Approximate values: calculated results with some random noise added.

Turning to La on Sr's site next to a vacancy of Ti in tetragonal SrTiO3 (I4/mcm) (remark: sensitive to the host's soft mode; the perfect host can distort, which the reference lacks; the host may rearrange around La_Sr–v_Ti(+1); La_Sr–v_Ti can rearrange into a lower defect), the approximate HSE06 (+1/−3) defect level below the bottom of the conduction band amounts to 2.1 eV.
Q: What is the approximate HSE06 binding energy Eb (Sb_Ge (q = +1) + V_O (q = +2) -> (Sb_Ge–V_O) (q = +3), energy cost of separating the pair) for a missing O atom paired with a Sb-for-Ge substitution in argutite (germanium(IV) oxide)? A: about -1.66 eV.
The approximate HSE06 number for the (+6/+4) defect level above the top of the valence band of a N-for-O substitution paired with an As-for-Ge substitution in tetragonal germanium(IV) oxide (remark: As_Ge–N_O(+6) may not be converged; As_Ge–N_O(+4) has rearranged away from the named sites; As_Ge–N_O(+4) may not be converged; the host may rearrange around As_Ge–N_O(+6)) is -0.04 eV.
For Nb in hcp Co at 850 K, approximate r²SCAN gives the free energy of grain boundary segregation as about -0.40 eV.
For the dopant energy on the Si sublattice deep inside Si0.5Ge0.5, relative to the primary interface site for Sb replacing Ge or Si at the interface between Si0.5Ge0.5 and the Si(001) substrate (1.69 x 10^14 cm^-2) (remark: the alloy is an ordered stand-in), the approximate r²SCAN value is 0.07 eV.
The segregation energy E_seg from the bulk that approximate r2SCAN (VASP, relaxed) assigns to B-doped a-Ti0.50Si0.50/Si contact sample 9 (dopant on Si site 1, layer 2, coordination: 2 Ti + 4 Si) is -0.93 eV.
Checked the approximate r²SCAN unrelaxed Wad for crystalline W3TaC4 on amorphous ZrO2 (remark: a learned potential made the glass) and got about 2.2 J m⁻².
For Al on Si's site next to As on Si's site in alpha-quartz SiO2 (P3221), the donor ionization energy (+1/0) at the approximate HSE06 level of theory is about 7.0 eV.
